Machine-learning estimates for known or invented materials

With an ML model of a dielectric-dependent hybrid + spin-orbit coupling, we obtain for LaAl0.5Sc0.5O3/YScO3 on SrHf0.5Ge0.5O3(001) (remark: this method failed a lab check) a VBM of LaAl0.5Sc0.5O3 relative to YScO3 of -0.05 eV.
With an ML model of a dielectric-dependent hybrid + spin-orbit coupling, we obtain for the KTaO3/PbSnO3 interface grown on PbZr0.5Ti0.5O3(001) (remark: this method failed a lab check) a VBM of KTaO3 relative to PbSnO3 of -0.48 eV.